* GaTeI(0 0 1) [Pnnm]: ML-r²SCAN ionization energy 6.19 eV
* NpWO₆(0 0 1) [P4]: ML-r²SCAN ionization energy 7.55 eV
* ordered Cd₀.₈₇₅Zn₀.₁₂₅In₂Br₄(1 0 -1) [C2/m]: ML-r²SCAN ionization energy 5.60 eV
* Au₂GeMoO₆(1 0 -2) [P-1]: ML-r²SCAN ionization energy 6.16 eV
* NaAgAl₂O₄(0001) [P-3m1]: ML-r²SCAN ionization energy 2.26 eV
* Ag₂ZrSe₂S(2 0 1) [Cmc2₁]: ML-r2SCAN+rVV10 ionization energy 5.80 eV
* Hg₂GeO₄(0 0 1) [Fddd]: ML-r²SCAN ionization energy 7.07 eV
* Sc2GaN3 [P63/mmc], (10-11) surface: ML-r²SCAN ionization energy 4.14 eV